Output of a DFT surrogate (not first-principles results).

Zr2Sc3 (Pnma)
functional: ML-r2SCAN
remark: without LO-TO splitting
highest optical phonon frequency at Γ: 221 1/cm